- Mg$_{4}$O(PO$_{4}$)$_{2}$ (space group P2$_{1}$/c), oxygen interstitial (O$_\text{i}$), defect formation energy minimized over growth conditions: ML-r²SCAN with HSE06 band edges (remark: further charges may be stable) formation energy for E$_{F}$ in the middle of the band gap 2.6 eV
- CaMg$_{3}$SiN$_{4}$ (space group I4$_{1}$/a), lithium incorporated on the calcium sublattice (Li$_\text{Ca}$), defect formation energy minimized over growth conditions: ML-r²SCAN with HSE06 band edges (remark: further charges may be stable) formation energy for E$_{F}$ in the middle of the band gap 0.8 eV
- ruthenium diantimonide (space group Pnnm), arsenic incorporated on the antimony sublattice (As$_\text{Sb}$), defect formation energy minimized over growth conditions: ML-r²SCAN with HSE06 band edges (remark: further charges may be stable) formation energy for E$_{F}$ in the middle of the band gap 0.2 eV
- beryllium mercury tin phosphide BeHgSn$_{2}$P$_{4}$ (space group P$\bar{1}$), tin-on-beryllium antisite (Sn$_\text{Be}$), defect formation energy minimized over growth conditions: ML-r²SCAN+rVV10 with HSE06 band edges (remark: further charges may be stable) formation energy for E$_{F}$ in the middle of the band gap 0.9 eV